This document contains no calculations or measurements, only machine-learned estimates of what each named method would give. Some random noise has been added.

System: tugarinovite-type WO2(111) covered first with B at a coverage of 2/3 ML and then with Ag(001) (remark: not checked against measurements); functional: surrogate r2SCAN; relaxed film-substrate work of separation: 1.0 J/m2.
The surrogate r2SCAN impurity-modified work of separation for the Cu(001)/rock salt-type VN(110) interface with a sheet density of 4.9e14 C atoms per cm² (remark: not checked against measurements) is 2.06 J/m2.
Our surrogate r2SCAN+rVV10 estimate of the relaxed adhesion energy (work per area to split the interface, minimized over which surface keeps the impurity) for the NiAl(110)/Y-ended aluminium diboride-type YB2(0001) interface with a sheet density of 5.3e14 F atoms per cm² (remark: this method has passed no lab check, and failed one on pairs that react) is 1.4 J/m2.
For the Os(0001)/B-type pentoxide-type Nb2O5(111) interface with 7.9e14 Zr atoms per square centimetre (remark: this method failed a lab check: a work of adhesion's change between two substrates), we find the surrogate r2SCAN+rVV10 work of adhesion (energy per area to part the interface into relaxed surfaces, leaving the impurity where the energy is lower) to be 3.4 J/m².
What does surrogate r2SCAN+rVV10 give for the interfacial work of separation of the Pd(001)-on-YTaO4(010) (M′-fergusonite structure) interface carrying N at an areal density of 5.6 nm^-2 (remark: this method failed a lab check: a work of adhesion's change between two substrates)? 0.77 J/m2.
Surrogate r2SCAN puts the relaxed work of separation for the Na(110)/tetragonal zirconia-type ZrO2(101) interface with H at an areal density of 5.3 nm^-2 (remark: not checked against measurements) at 1.1 J/m2.
The relaxed separation energy per unit area for the interface between Cr(110) and Y2O3(110) (bixbyite structure) containing O at 5.1 atoms per nm² (remark: this method failed a lab check: a work of adhesion's change between two substrates), according to surrogate r2SCAN+rVV10, is 1.1 J/m2.
For a layer of RuAl(110) on a substrate of WC-ended ζ-Fe2N-type W2C(110) with Si at 7.5 atoms per nm² sandwiched between them (remark: this method has passed no lab check, and failed one on pairs that react), surrogate r2SCAN+rVV10 gives the work of separation after relaxation as about 3.5 J/m2.
